Estimates for ideal, clean interfaces

Pm-3n Mo3Ge(100)/Pa-3 CuS2(100) junction by ML-predicted r²SCAN+rVV10 => work of interfacial separation 3.1 J m⁻²
Pm-3m K3AuO(100) on P-31m BaSb2O6(10-12) by ML-predicted r²SCAN+rVV10 => work of interfacial separation 1 J m⁻²
P4/mcc TaTe4(110)/Fm-3m Rh(111) junction by ML-predicted r²SCAN+rVV10 => work of interfacial separation 1.62 J m⁻²
P-3m1 Ge2Sb2Te5(0001)/F-43m GaSb(111)A junction by ML-predicted r²SCAN+rVV10 => work of interfacial separation 0.45 J m⁻²
Pm-3m AuZn(111) on Fd-3m LiGa(111) by ML-predicted r²SCAN+rVV10 => work of interfacial separation 2.31 J m⁻²
Pm-3m TmTl(111)/P-3m1 Ni2In3(0001) junction by ML-predicted r²SCAN+rVV10 => work of interfacial separation 2.21 J m⁻²
Fd-3m LaRh2(100)/Pnma TiSi(110) junction by ML-predicted r²SCAN+rVV10 => work of interfacial separation 3.42 J m⁻²
Fm-3m Co2FeAl(110)/Pm-3n V3Sb(110) junction by ML-predicted r²SCAN+rVV10 => work of interfacial separation 5.02 J m⁻²
I-42m Zr3GeO8(101)/Pmc2_1 ScAlN2(100) [wurtzite (11-20)] junction by ML-predicted r²SCAN+rVV10 => work of interfacial separation 2.06 J m⁻²
R-3c RhF3(0001)/R-3 ZnPdF6(0001) junction by ML-predicted r²SCAN+rVV10 => work of interfacial separation 2.5 J m⁻²
Li(110) bonded to rutile-structured GeO2(110) by ML-predicted r²SCAN+rVV10 (remark: this method failed a lab check: a work of adhesion's change between two substrates) => work of separation (WoS) 2.36 J m⁻²
Im-3m Fe(111)/R-3m MoB2(01-12) junction by ML-predicted r²SCAN+rVV10 => work of interfacial separation 4 J m⁻²
Pbcn V2C(110)/P4/mmm CoPt(100) junction by ML-predicted r²SCAN+rVV10 => work of interfacial separation 5.12 J m⁻²
Cu(001) on Y-ended YB2(0001) (aluminium diboride structure) by ML-predicted r²SCAN+rVV10 (remark: this method has passed no lab check, and failed one on pairs that react) => work of separation (WoS) 2.81 J m⁻²
Fm-3m LaSb(100)/C2/c BiVO4(11-1) junction by ML-predicted r²SCAN+rVV10 (remark: this method failed a lab check: work of separation) => work of interfacial separation 1.1 J m⁻²
Al(111) on NaTaO3(001) (orthorhombic perovskite structure) by ML-predicted r²SCAN+rVV10 (remark: this method failed a lab check: a work of adhesion's change between two substrates) => work of separation (WoS) 0.96 J m⁻²